ML-r2SCAN+rVV10 with HSE06 band edges gives a film of orthorhombic Si2N2O(010) on cubic In2O3(110) a ΔEv (Si2N2O relative to In2O3) of 1.1 eV.

ML-r2SCAN+rVV10 with HSE06 band edges predicts that a film of hexagonal Si3N4(10-10) on hexagonal GaS(0001) has a ΔEv (Si3N4 relative to GaS) of -0.2 eV.

ML-r2SCAN+rVV10 with HSE06 band edges gives I4/mmm Ca4Sb2O(001) on Aem2 Bi2TeO5(100) a ΔEv (Ca4Sb2O relative to Bi2TeO5) of 2.9 eV.

ML-r2SCAN+rVV10 with HSE06 band edges gives a film of cubic SrCl2(111) on cubic GaAs(110) a ΔEv (SrCl2 relative to GaAs) of -3.4 eV.